* Ta4GeTi in R-3c: ML-r2SCAN meta-GGA absorption of a small sphere in water (700 to 1350 nm) 3.99 μm²/μm³
* CrTe in P-6m2, #187: ML-r²SCAN+rVV10 reflectance (450 nm) 28.6 %